This document contains no calculations or measurements, only machine-learned estimates of what each named method would give. Some random noise has been added.

Q: What is the ML-estimated r2SCAN+rVV10 work of separation after relaxation for Bi(0001) deposited over an amount of Cl equivalent to 1.29 ML on fluorite-type NiSi2(110) (remark: this method has passed no lab check, and failed one on pairs that react)? A: 0.5 J/m2.
When Mg(0001) on TiN(001) (rock salt structure) with C at 5.1 atoms per nm² between them (remark: not checked against measurements) is treated with ML-estimated r2SCAN, the relaxed work of separation (cost per unit area of detaching the film, with the impurity on the more favourable face) is about 0.7 J/m².
In the case of the TiN(001)-on-TaN-ended Ta2N(11-21) (ε-Fe2N structure) interface carrying 10.8 Cl atoms per square nanometre (remark: this method has passed no lab check, and failed one on pairs that react), the interfacial work of separation from ML-estimated r2SCAN+rVV10 is 0.6 J/m².
This section concerns Rh(001)/delafossite-type PdCoO2(01-12) with 5.8 atoms of N per square nanometre between film and substrate (remark: this method has passed no lab check, and failed one on pairs that react), whose work of separation (relaxed separated slabs minus the joined interface, per unit area, with the impurity on its preferred side) in ML-estimated r2SCAN+rVV10 is 1.5 J/m2.
Note that the ML-estimated r2SCAN+rVV10 relaxed work of separation (impurity left on the energetically preferred surface) for W(110)/rock salt-type CaO(110) with 12.4 atoms of B per square nanometre between film and substrate (remark: this method failed a lab check: a work of adhesion's change between two substrates) is 2.8 J/m².
System: an interface holding H impurities at 4.3e14 cm⁻² between CuAu(101) and calcium hexaboride-type YB6(111) (remark: not checked against measurements); functional: ML-estimated r2SCAN; separation energy per unit area (after relaxation, impurity kept on the side that minimizes the energy): about 1.1 J/m².
The table lists the ML-estimated r2SCAN+rVV10 interfacial work of separation for the Sb(0001)/TaN(10-11) (ε-TaN structure) junction incorporating Si at a coverage of 0.43 ML (remark: this method has passed no lab check, and failed one on pairs that react) as 0.9 J/m².
